Surrogate-model predictions

When As migration by the interstitial mechanism in HfZrO4 (space group Pc) (ordered ferroelectric, charge +3) is calculated with estimated r²SCAN, the migration barrier is 2.05 eV.

We ran estimated r²SCAN on V(Te)-mediated F(Te) diffusion in zincblende CdTe (q = +1) and found that its migration barrier is 1.6 eV.

We ran ML-r²SCAN on V(P)-mediated As(P) diffusion in zincblende GaP (q = +1) and found that its migration barrier is 2.78 eV.

When interstitial Cr (Crᵢ) diffusion in wurtzite BeO (q = +2) is calculated with surrogate HSE06, the migration barrier is 1.73 eV.